ML estimates for real and hypothetical materials (not calculations):

We ran ML-r²SCAN+rVV10 on Ac3AuSiSe7 (P63) and found that its m<sub>h</sub>* is 1.3 m_0.